Estimates, from a fitted model

For each compound: ML-estimated band gap [eV]; ML-estimated thermal conductivity [W/(m K)]; ML-estimated enthalpy of formation from the elements [eV/atom]; ML-estimated static dielectric constant
RbSrNdSe3 = 3.00, 1.7, -2.07, 11
K9In13S24 = 2.87, 1.8, -1.08, 10
CsCdI3 (P63/mmc, #194) = 3.25, 0.35, -1.18, 8
Ca3.46Gd0.54Bi3 = 0.32, 1.2, -1.00, 19
Mo2Na2O7 = 3.50, 2.2, -2.10, 9
Mg2Si0.16Ge0.84 = 0.70, 4.0, -0.34, 22